trigonal Fe6Rh5Ge (P-3m1) was studied in ML-r²SCAN, where its plasma energy equals 4.40 eV.
Ca2LaAg2Sn2 (R-3m) was studied in ML-r²SCAN, where its bulk modulus K equals 47.6 GPa.